# Machine-learning estimates for known or invented materials

ML-r²SCAN with HSE06's shift run on non-crystalline (ZrO₂)₀.₄₆(HfO₂)₀.₃₃(MgO)₀.₂₁ (remark: a learned potential made the glass; this method failed a lab check) finished: estimated Eg (Tauc) = 5.29 eV
ML-HSE06+SOC run on GaP₀.₄₃₇₅As₀.₅₆₂₅/Cd₀.₅₆₂₅Mg₀.₄₃₇₅S₀.₅₆₂₅Se₀.₄₃₇₅ heterostructure, strained to GaAs (001) (remark: this method failed a lab check) finished: valence-band edge of the first layer above that of the second layer = 1.28 eV
ML-HSE06+SOC run on Zn₀.₆₈₇₅Hg₀.₃₁₂₅Se/MgTe₀.₀₆₂₅S₀.₉₃₇₅ heterostructure, strained to GaAs (001) (remark: this method failed a lab check) finished: conduction-band edge of the second layer above that of the first layer = 1.31 eV
ML-HSE06 run on C₈H₉SnO₂ [Pnma, orthorhombic] finished: estimated energy gap = 3.61 eV
ML-r²SCAN+rVV10 run on Bi [C2/m], dilute Mn solute finished: solution energy E_sol (elemental solute reference) = 0.73 eV
ML-r²SCAN run on Li₇GePt₂ [C2/m, monoclinic], V_Pt×, Pt-rich regime finished: energy of formation = 2.27 eV
ML-r²SCAN+rVV10 run on CsK4Mg2TlBr10 [Cm] finished: enthalpy of formation = -1.79 eV atom⁻¹
ML-r²SCAN+U run on Ni₃Mo₇PdO₂₅ (nickel molybdenum palladium oxide) [Pm, monoclinic] finished: hole effective mass = 9.2 m_0
ML-r²SCAN run on intermetallic Ca₃Mg₂Zn₉ [Immm, orthorhombic] finished: bulk modulus B0 = 54 GPa
ML-r²SCAN run on Ti₃ThN₂ (titanium thorium nitride) [C2/m, monoclinic] finished: resistivity ρ at 300 K = 70 μΩ·cm
ML-r²SCAN run on Mg2IrAg2 [I4/mmm] finished: plasma energy = 6.03 eV
ML-HSE06 run on CaVO₂ (calcium vanadium oxide) [P4̄2₁c, tetragonal], (101) surface, from the bulk band edges finished: valence band maximum below the vacuum level = 2.69 eV